Machine-learning estimates for real and hypothetical materials (not first-principles results).

ML-HSE06 run on Sr₁₄V₉Ag₃Hg₆Pb₂O₄₆ [No. 2], Na(Sr) center (remark: further charges may be stable) finished: transition level above valence band (0/-1) = 0.52 eV
ML-r²SCAN+rVV10 run on melt-quenched amorphous As₇₀S₃₀ (remark: a learned potential made the glass) finished: Young's modulus = 20.6 GPa
an ML model of a calculation of effective masses (r²SCAN on HSE06's structure, without spin-orbit coupling) run on ordered Zn₀.₇₅Hg₀.₂₅Te [No. 215] finished: mean hole mass = 0.47 mₑ
ML-r2SCAN run on Te₅As₂Pd₅Ru₂ [No. 123] finished: bulk modulus = 97 GPa
ML-r2SCAN run on strontium copper scandium telluride (SrCuScTe₃) [No. 62] (remark: without LO-TO splitting) finished: highest zone-center phonon = 224 cm-1
ML-HSE06 + SOC run on AlAs₁₋ₓPₓ (x = 0.5)/AlAs₁₋ₓPₓ (x = 0.25) grown on GaAs₀.₃₇₅P₀.₆₂₅(110) (remark: this method failed a lab check) finished: hole barrier from the first layer into the second = -0.19 eV
ML-r²SCAN+rVV10 run on H₁₆Pt₂Br₃N₄Cl₉(101̄) [No. 11] finished: ionization potential = 6.66 eV
ML-r2SCAN run on BeSi₅C₄P₂(116) [No. 115] finished: surface energy = 2.67 J/m2
ML-r²SCAN+rVV10 run on ScSi₅Mo₃Ir₃ [No. 15] finished: predicted band gap = 0.00 eV
ML-r²SCAN+rVV10 run on melt-quenched amorphous Hf₀.₈₇La₀.₁₃O₁.₁₅₆N₀.₅₁₉ (remark: a learned potential made the glass) finished: Young's modulus = 145 GPa
ML-r2SCAN run on Ni₂₁Ge₂B₆ [No. 225], interchange of one Ge atom and one Ni atom, charge: 0 finished: energy to exchange two nearby atoms = 1.29 eV
ML-r²SCAN+U run on Li₂Mn₅Si₅O₁₆ [No. 1] finished: predicted band gap = 2.79 eV
ML-r²SCAN+U run on protactinium uranium telluride (PaUTe₄) [No. 155] finished: hole mass = 2.76 m_e
ML-r2SCAN run on a-ZrO₂ with an AlIr metal gate, with 4.5 O/nm² at the interface (remark: a learned potential made the glass; this method failed a lab check) finished: effective work function = 4.36 eV
ML-r2SCAN run on Si(001)–LaCu₂ interface, with Te segregated at the interface finished: interface energy = -0.55 J/m²
ML-r2SCAN run on MgTa₈NbMo₂Ir₃ [No. 81] finished: predicted band gap = 0.00 eV
ML-r2SCAN run on a-Al₂O₃ with an AuMo metal gate (remark: a learned potential made the glass; this method failed a lab check) finished: effective work function = 4.51 eV
ML-r²SCAN+rVV10 run on monolayer PtTe2 on Cd(10-10) finished: unrelaxed work of separation = 0.52 J/m²
ML-r2SCAN run on amorphous Si80Sm20 oxide (remark: a learned potential made the glass) finished: formation energy = -3.02 eV/atom
ML-HSE06 on a learned potential's paths run on magnesium cadmium sulfide (Mg₂CdS₃) [No. 43], magnesium vacancy diffusion, ion charge: 2, path: the easiest finished: migration barrier = 0.84 eV
ML-r²SCAN+rVV10 run on lead strontium cadmium oxide (PbSrCdO₄) [No. 148] finished: shear modulus = 26.5 GPa
ML-r²SCAN+rVV10 run on amorphous Ge13Ga17Se57Te13 (remark: a learned potential made the glass) finished: density = 4.64 g/cm³
ML-r2SCAN run on Ru with As in solid solution (600 K) finished: free energy of segregation to grain boundaries = -0.95 eV
ML-r²SCAN+rVV10 run on Fe2P-type Pd₂Si(101̄0) grown on rhombohedral TlBiTe₂(011̄2), fit 3 (remark: this method failed a lab check) finished: work of separation = 1.25 J/m²